A fitted model's guesses for possibly hypothetical materials (not calculations)

Crystal & Space group & System & Method & Remark & Result \\
\hline
cubic Ca6FNZn2 & Fm-3m, #225 & - & ML-r2SCAN+rVV10 & - & bulk modulus B 43.8 GPa \\
In0.9375Ga0.0625P/GaAs heterojunction (substrate: InP(001)) & - & - & ML-HSE06+SOC & this method failed a lab check & valence band offset (first layer relative to the second layer) -0.58 eV \\
orthorhombic Al4BaSe7 & Pmn21, #31 & (010) surface plane, from the bulk band edges & ML-HSE06 & - & IP 6.38 eV \\
Pd alloyed with Tl (T = 800 K) & - & - & ML-r²SCAN & - & GB segregation free energy -0.25 eV \\
trigonal Ca2K2O7Si2 & P-31m, #162 & (10-10) surface plane & ML-r²SCAN & - & IP 3.85 eV \\
monoclinic As2LaO6 & C2/m, #12 & (110) surface plane & ML-r²SCAN & - & specific surface energy 0.45 J/m^2 \\
tetragonal FeO7SbSr3 & I4mm, #107 & - & ML-r2SCAN+U and HSE06 & - & ε(0) 20.6 \\
glassy CaLuOx (Ca:Lu = 59:41) & - & - & ML-r²SCAN & a learned potential made the glass & total dielectric constant (electronic + ionic) 14.1 \\
monoclinic As2CoMoO8 & P21/c, #14 & (100) surface plane, from the bulk band edges & ML-r2SCAN+U & - & IP 7.94 eV \\
Y3Si5 on 6H-SiC(0001) & - & - & ML-r²SCAN & - & interface energy per unit area 1.66 J/m^2 \\
In3As5O12 & I-43m & O on In's site & ML-r2SCAN with HSE06 band edges & further charges may be stable & (0/1-) acceptor level above the valence band 1.49 eV \\
tetragonal Ba2H2S2Zn & P-4m2, #115 & - & ML-r2SCAN and r2SCAN+rVV10 & - & clamped-ion dielectric permittivity ε(∞) 4.78 \\
R-3m KPrS2(10-14) deposited on Fdd2 Ba3P4(010) & - & - & ML-r2SCAN+rVV10 with HSE06 band edges & 4f levels left out & valence band offset (film relative to the substrate) -1.67 eV \\
Li on Ga2AsSb(110) & - & - & ML-r²SCAN & - & interface energy per unit area -2.76 J/m^2 \\
Sb3Y deposited on amorphous Al2O3 & - & - & ML-r²SCAN & a learned potential made the glass & work per unit area to separate the interface without relaxation 1.00 J/m^2 \\
monoclinic Ag2Ca2O5Si & C2/m, #12 & (40-1) surface plane & ML-r²SCAN & - & specific surface energy 0.75 J/m^2 \\